Rough figures, taken from calculations and perturbed at random

## 4H-SiC (P63mc), C in place of one Si atom next to a Mg_Si substitution
approximate HSE06 results
(+1/0) level measured from the valence band maximum: 0.71 eV

## rock-salt MgO, Sc replacing a Mg atom beside Sc replacing a Mg atom
approximate HSE06 results
binding energy of the complex formed via Sc_Mg(+1) + Sc_Mg(+1) → Sc_Mg–Sc_Mg(+2): -0.31 eV

## hafnon, HfSiO4, extra H atom between lattice sites paired with one La atom in place of a host Hf atom at nearest-neighbour distance
approximate HSE06 results
+1/0 ionization level above the VBM: 0.18 eV

## C-type Sc2O3, nearest-neighbour pair of a vacant Sc site and Si substituting for Sc
approximate HSE06 results
energy released by the reaction Si_Sc(-1) + v_Sc(-3) → Si_Sc–v_Sc(-4): -0.22 eV

## hexagonal GaN, As on the N sublattice immediately neighbouring substitutional S on the N site
approximate HSE06 results
+2/+1 thermodynamic level (from VBM): 0.1 eV

## litharge-type SnO, Ag interstitial with charge +1
approximate HSE06 results
migration energy (within the (0 0 1) plane): 0.62 eV

## HfO2, F_O bound to a nearest-neighbour O vacancy, q = +1, polar orthorhombic
approximate HSE06 results
remark: At the highest saddle the closed shell isn't the lowest electronic state; If the spin changes on the way, to 2 unpaired electrons, the barrier in r2SCAN could be as low as 2.42 eV; If the spin changes on the way, to 2 unpaired electrons, the barrier in HSE06 could be as low as 2.57 eV; In r2SCAN, in the smaller cell, this record's own spin lies at only 1.73 eV at the highest saddle of the path with 2 unpaired electrons
hopping barrier for long-range diffusion (along [0 0 1]): 2.75 eV

## 2H-MoS2 (P63/mmc), N on S's site next to P on S's site
approximate HSE06 results
binding energy (Fermi level at the valence band's top): 0.81 eV